{"compound": "ordered Mg0.5Zn0.5Br2", "space_group": "P2/m, no. 10", "method": "ML-HSE06 hybrid DFT", "predicted band gap [eV]": 4.58}
{"compound": "In4Sc2O9", "space_group": "P-3c1, no. 165", "method": "ML-r2SCAN meta-GGA", "predicted band gap [eV]": 3.10}